ML estimates for possibly hypothetical materials (not simulated directly)

At the ML-r²SCAN+rVV10 level, WOS (space group #164) shows a mean linear thermal expansion at 300 K of 6.4 ppm/K.
According to ML-DFT-r2SCAN, melt-quenched amorphous Si₁₂.₆La₁₁.₂Ta₈Sr₃.₁O₆₅.₁ (remark: a learned potential made the glass) has an estimated gap with tail states of 4.22 eV.
At the ML-r²SCAN+D4 level, LiGa₂AsTe₂ (space group #119) shows an estimated band gap of 1.10 eV.
At the ML-DFT-r2SCAN level, SmAcCa₂O₅ (space group #102) (remark: without LO-TO splitting) shows a highest zone-center phonon of 587 cm-1.
At the ML-r²SCAN+rVV10 with HSE06 band edges level, P42/mnm Ti2N(210) on Fm-3m Rb2Se(110), fit 3 (remark: this method failed a lab check) shows an electron barrier of 0.05 eV.
At the ML-DFT-r2SCAN level, Vac_Ta⁰ in Ta₃Be₄Sb₃ (space group #165) (Ta-rich chemical potentials) shows a formation energy of 1.21 eV.
At the ML model of the study of a defect (r²SCAN, against HSE06's band edges) level, Oᵢ in BeNiO₂ (space group #131) (remark: further charges may be stable) shows a defect's formation energy in mid-gap, under the growth that favours it of 2.85 eV.
According to an ML model of a dielectric-dependent hybrid+SOC, β-Al0.5Ga1.5O3/β-Al0.75In0.25GaO3 on β-AlGaO3(001) (remark: this method failed a lab check) has an electron barrier from the first layer into the second of -0.01 eV.
At the ML-r²SCAN+rVV10 level, the (100) BiRuSe₃ surface (space group #62) shows a surface energy of 0.61 J/m2.
At the ML-DFT-r2SCAN level, Y₃(BO₃)Se₃ (space group #2) (calculated at 300 K) shows an isotopically pure lattice thermal conductivity of 2.39 W/(m K).
At the ML model of a dielectric-dependent hybrid+SOC level, the NaSbO₃–LaAlO₃ heterointerface, strained to SrTiO₃ (001) (remark: this method failed a lab check) shows a hole barrier from the first layer into the second of -0.83 eV.
At the ML-G0W0 with spin-orbit coupling level, RbLiO₂ (space group #11) shows an estimated band gap of 5.90 eV.
At the ML-r²SCAN+rVV10 level, Sn₃TeSe₈ (space group #166) shows a bulk modulus of 31.0 GPa.
According to ML-DFT-r2SCAN, ZrVGe₂ (space group #11) has a bulk modulus of 125 GPa.
At the ML-DFT-r2SCAN level, Ni₉Te₄Mo₃Se₈ (space group #215) shows a plasma frequency of 1.05 eV.
At the ML-DFT-r2SCAN level, Mo at infinite dilution in bcc tungsten shows a heat of solution from its element of -0.11 eV.
According to ML-r²SCAN+rVV10, the (130) SbTeSN₂O₂ surface (space group #15) has a surface energy of 0.25 J/m2.
According to ML-r²SCAN+rVV10, melt-quenched amorphous Na₂₇.₂Ti₁₉.₇O₅₃.₁ (remark: a learned potential made the glass) has a density of 3.15 g/cm³.
At the ML-DFT-HSE06 level, Cs₂NiF₄ (space group #62) shows an electronic permittivity of 2.25.
According to ML-r²SCAN+rVV10, GaGeSe (space group R-3m) has a mean lattice thermal conductivity with one isotope of each element at 300 K by the Boltzmann equation in r2SCAN of 17.0 W/(m K).
According to an ML model of a dielectric-dependent hybrid+SOC, the β-AlGa₀.₇₅In₀.₂₅O₃–β-Al₀.₇₅In₀.₅Ga₀.₇₅O₃ heterointerface, strained to β-Al₀.₅Ga₁.₅O₃ (010) (remark: this method failed a lab check) has an electron barrier from the first layer into the second of -0.72 eV.
According to ML-DFT-r2SCAN, Ca3Al2Ga3W (space group P63mc) has a shear modulus of 45.6 GPa.
At the ML-RPBE level, the (310) W₁₂Si surface (space group #204) shows an adsorption energy of H by RPBE of -0.78 eV.
According to ML-DFT-r2SCAN, the (001) Mg₂Si₂AsP₃ surface (space group #5) (from the bulk band edges) has an ionization potential of 5.00 eV.
According to ML-DFT-r2SCAN, SiO₂/HfO₂ (amorphous, oxide dipole layer with Tc/Ti = 75/25) (remark: a learned potential made the glass; this method failed a lab check; the HfO2 is largely crystalline) has a threshold shift of -0.175 V.
According to ML-r²SCAN+D4, ZnHf₂S₄ (space group #12) has a shear modulus of 29.8 GPa.
At the ML-DFT-r2SCAN level, LaNb₃Ga₂Ge₄ (space group #148) shows an estimated band gap of 0.00 eV.
According to ML-r²SCAN with hybrid band edges, amorphous Y0.9Si0.1O1.55 on monolayer WSe2 (remark: a learned potential made the glass; this method failed a lab check) has an electron barrier of 2.75 eV.
At the ML-DFT-r2SCAN level, the (001) surface of PbIrO4 (space group I41/a) shows a surface energy of 0.52 J/m2.
At the ML-r²SCAN+rVV10 with HSE06 band edges level, the cubic TiC (100)/rhombohedral LaCuO₂ (011̄2) contact (remark: this method failed a lab check) shows an electron barrier of 1.93 eV.
According to ML-DFT-r2SCAN, paired Ga-on-Si and Si-on-Ga antisites in CaSiGa₂ (space group #63) (charge: 0) has an energy to exchange two nearby atoms of 0.23 eV.
According to ML-r²SCAN+rVV10, melt-quenched amorphous Ge₂₂Si₈Ba₄.₉O₆₅ (remark: a learned potential made the glass) has a Young's modulus of 52.5 GPa.